Task: estimate the ML-DD-RSH-CAM result for O vacancy in Ba2TmNbO6 (space group Fm-3m) (remark: further charges may be stable; 4f levels left out).
Answer: (+1/0) defect level above the top of the valence band 4.89 eV